1. a-Ti28.1Pb3.1Nb2.7O66.1: ML-r²SCAN (remark: a learned potential made the glass) static dielectric constant 32.3
2. amorphous Al54B26Ti20 oxide: ML-r²SCAN (remark: a learned potential made the glass) static dielectric constant 9.4
3. amorphous Sb24Li7Te69: ML-r²SCAN (remark: a learned potential made the glass) static dielectric constant 40.9
4. amorphous Si79N11B10 oxide: ML-r²SCAN (remark: a learned potential made the glass) static dielectric constant 3.94